# Machine-learning estimates for known or invented materials

With ML-r²SCAN, we obtain for ZrOs4 (R-3m) a bulk elastic modulus of 313 GPa.
With ML-r2SCAN+rVV10, we obtain for cubic BaS(100) covered by orthorhombic ZrO2(100) (remark: this method failed a lab check) an ideal work of separation of 0.80 J/m^2.
With ML-r2SCAN+rVV10, we obtain for cubic InAs(100) covered by orthorhombic InS(101) (remark: this method failed a lab check) an ideal work of separation of 0.84 J/m^2.
With ML-r2SCAN+rVV10, we obtain for amorphous Si27Te52Se21 (remark: a learned potential made the glass) a formation energy E_f of -0.09 eV atom⁻¹.
Calculations on Fe2Al2Se5 (P-3m1) with ML-HSE06 yield an estimated electronic band gap of 1.66 eV.
With ML-r²SCAN, we obtain for Ga2Al4Sb3As3 (C2) an electronic dielectric permittivity ε_el (r2SCAN meta-GGA) of 10.5.
Calculations on a NiMgO2(112) slab (I4_1/amd, #141) (from the bulk band edges) with ML-r2SCAN+U yield an ionization energy of 5.63 eV.
With ML-r2SCAN+rVV10, we obtain for YHfFeS7 (P-1) a lattice contribution to the thermal conductivity at 300 K (directional average, single isotope per element, r2SCAN + BTE) of 3.00 W/mK.
Calculations on Sr0.5Pb0.5HfO3/LaAl0.5In0.5O3 on BaTiO3(001) with an ML model of a dielectric-dependent hybrid + SOC (remark: this method failed a lab check) yield a valence band lineup (Sr0.5Pb0.5HfO3 measured from LaAl0.5In0.5O3) of 0.84 eV.
With ML-RPBE, we obtain for a Ni2Co4CuTe12(401) slab (C2/m, #12) an adsorption energy of atomic nitrogen at the GGA-RPBE level of 1.81 eV.
Calculations on Sn3Rh2Mg4 (C2/m, #12) with ML-r²SCAN yield a plasma frequency ω_p of 4.05 eV.
With ML-PBEsol+U, we obtain for double perovskite MnCoY2O6 an ε_inf of 6.89.
Calculations on amorphous Ni34Fe20P28Sr18 with ML-r²SCAN (remark: a learned potential made the glass) yield a formation energy E_f of -0.46 eV atom⁻¹.
With ML-r²SCAN, we obtain for MgMo6S8 (P-1) a formation energy per atom of -0.88 eV atom⁻¹.
With ML-r²SCAN, we obtain for AgCu2Mg (Pmmn, #59) a formation energy per atom of -0.02 eV atom⁻¹.
Calculations on a MnCaSbF(100) slab (P4/nmm, #129) with ML-r²SCAN yield a surface energy σ of 0.74 J/m^2.
Calculations on the point defect V_Ge in Ag2GeSe2Te (Cmc2_1, #36) (at the chemical potential limit most favorable to the defect) with ML-r2SCAN+rVV10 with HSE06 band edges (remark: further charges may be stable) yield an energy of defect formation with the Fermi level at the gap centre of 1.05 eV.
Calculations on an AlScO3(001) slab (P2_1/c, #14) with ML-r2SCAN+rVV10 yield a surface energy σ of 1.74 J/m^2.
With ML-r2SCAN+rVV10 with HSE06 band edges, we obtain for a Cu3Au(111)/BeAl2O4(100) (olivine structure) stack a barrier height Φ_Bn of 5.32 eV.
Calculations on R-3m RbSmSe2(0001) on F-43m CdS(110), fit 2 with ML-r2SCAN+rVV10 with HSE06 band edges (remark: 4f levels left out) yield a valence band lineup (RbSmSe2 measured from CdS) of 2.47 eV.
With ML-r2SCAN+rVV10, we obtain for a Pt(001)/V-terminated V2AlC(0001) (211 MAX structure) stack (remark: this method failed a lab check) an ideal work of separation of 6.34 J/m^2.
Calculations on NbCrN on 4H-SiC(0001) with ML-r²SCAN yield an interface energy E_int of 0.43 J/m^2.
With ML-r²SCAN, we obtain for Ga4AuPdCa2 (Amm2, #38) an estimated electronic band gap of 0.00 eV.
With ML-DD-RSH-CAM with spin-orbit coupling, we obtain for Te3CdSe4 (Pmn2_1, #31) an estimated electronic band gap of 0.93 eV.
With ML-r2SCAN+rVV10 with HSE06 band edges, we obtain for monolayer ZrSe2 supported on IrTe2 (remark: this method failed a lab check) a barrier height Φ_Bn of 0.26 eV.
Calculations on Zn4Ta4Si2C9 (P-3m1, #164) with ML-r²SCAN yield a shear elastic modulus of 134 GPa.
Calculations on Cmcm Ta3N5(001) on Imma SiB3(110) with ML-r2SCAN+rVV10 with HSE06 band edges yield a valence band lineup (Ta3N5 measured from SiB3) of -1.11 eV.
Calculations on CaGa4O7 (C2/c) with ML-r²SCAN yield a static relative permittivity of 9.2.
Calculations on melt-quenched amorphous Ge0.08As0.25Se0.67 with ML-r2SCAN with HSE06's shift (remark: a learned potential made the glass; this method failed a lab check) yield an estimated optical band gap E_g from the Tauc plot of 1.66 eV.
With ML-r²SCAN, we obtain for Ca2BaO3 (P-3m1, #164) an electronic dielectric permittivity ε_el (r2SCAN meta-GGA) of 3.75.
Calculations on a MnNBr3(010) slab (C2/m, #12) with ML-r²SCAN yield a surface energy σ of 0.05 J/m^2.
Calculations on GaAs/Si0.125Ge0.875 on InAs0.5P0.5(001) with ML-HSE06 + SOC (remark: this method failed a lab check) yield a conduction band lineup (Si0.125Ge0.875 measured from GaAs) of -0.04 eV.